Estimates for ideal, clean interfaces

| Formula | Functional | Remark | Interfacial work of separation [J/m²] |
|---|---|---|---|
| VSi-terminated V₃Si(001) with an Os(0001) overlayer | estimated r2SCAN+rVV10 | this method has passed no lab check, and failed one on pairs that react | 5.91 |
| Cmcm YGe₃(001)/Fm3̄m Mg₂Sn(110) | estimated r2SCAN+rVV10 | this method failed a lab check: work of separation | 1.18 |
| Pnma Ni₂Ge(100)/C2/c GdNbO₄(010) | estimated r2SCAN+rVV10 | this method failed a lab check: work of separation | 1.01 |
| Pm3̄n Nb₃Au(100)/P4̄2₁m AgYTe₂(001) | estimated r2SCAN+rVV10 | this method failed a lab check: work of separation | 1.84 |
| Fd-3m Ge(111) on I4/mmm Sr4As2O(110) | estimated r2SCAN+rVV10 | - | 1.08 |
| SrMoO₃(110) with a Sn(100) overlayer | estimated r2SCAN+rVV10 | this method has passed no lab check, and failed one on pairs that react | 1.04 |
| C2/m Ta₂Te₃(201̄)/Pnma Pt₂Ge₃(100) | estimated r2SCAN+rVV10 | - | 1.03 |
| Pnma ZrGe(001)/Pnnm Zr₂Se(100) | estimated r2SCAN+rVV10 | - | 1.72 |
| I4/mmm ZrAl3(101) on Fm-3m HgPo(110) | estimated r2SCAN+rVV10 | - | 1.85 |
| bixbyite-structured In₂O₃(110) with a Pt(111) overlayer | estimated r2SCAN+rVV10 | this method failed a lab check: a work of adhesion's change between two substrates | 1.62 |
| P4/mmm CoPt(100)/Pmmn Ag₃Sn(100) | estimated r2SCAN+rVV10 | - | 2.99 |
| Pnma SrV₂O₆(001)/F4̄3m CdSe(110) | estimated r2SCAN+rVV10 | - | 0.28 |
| P6₃/mmc Hf(101̄0)/I4/mmm Gd₂BiO₂(103) | estimated r2SCAN+rVV10 | - | 2.98 |
| Fd3̄m Ti₂C(110)/I4₁/amd Sn(100) | estimated r2SCAN+rVV10 | - | 3.45 |
| Fm3̄m KH(100)/Pnma YScO₃(001) | estimated r2SCAN+rVV10 | - | 0.64 |
| P6₃/mmc Ti₂AlN(0001)/Cmcm ScGe(010) | estimated r2SCAN+rVV10 | - | 3.03 |
| P4/mbm V₃B₂(100)/Immm K₂PtS₂(011) | estimated r2SCAN+rVV10 | this method failed a lab check: work of separation | 1.33 |
| P6̄m2 NbN(101̄0)/Pnma LaYO₃(100) | estimated r2SCAN+rVV10 | this method failed a lab check: work of separation | 1.39 |
| P2₁3 ZrOS(110)/F4̄3m InSb(110) | estimated r2SCAN+rVV10 | - | 0.53 |
| Pm3̄m NbIr₃(110)/C2/c ZrMo₂O₈(001) | estimated r2SCAN+rVV10 | this method failed a lab check: work of separation | 2.17 |
| I4/mmm TaNi₂(001)/P3̄m1 PtS₂(0001) | estimated r2SCAN+rVV10 | this method failed a lab check: work of separation | 2.11 |
| Cu₂O(111) with a Pd(111) overlayer | estimated r2SCAN+rVV10 | this method failed a lab check: a work of adhesion's change between two substrates | 2.2 |
| P4/mcc TaTe₄(110)/P4₂/mnm SnO₂(110) | estimated r2SCAN+rVV10 | this method failed a lab check: work of separation | 0.43 |
| Pm3̄m NdZn(100)/Fm3̄m LaN(100) | estimated r2SCAN+rVV10 | this method failed a lab check: work of separation | 2.17 |